Machine-learning estimates, not calculations

formula	method	remark	work of separation [J/m^2]
orthorhombic SrNbO3(101)/tetragonal bismuth oxychloride (001) interface	ML-predicted r²SCAN+rVV10	this method failed a lab check: work of separation	1.2
Fd-3m Si(100) on I4/mmm Bi2O2Te(101)	ML-predicted r²SCAN+rVV10	-	1.21
hexagonal SrCuAs(10-10)/cubic rubidium calcium fluoride (100) interface	ML-predicted r²SCAN+rVV10	-	0.55
P63/mmc Co(0001) on Fm-3m Rb2Te(111)	ML-predicted r²SCAN+rVV10	this method failed a lab check: work of separation	0.37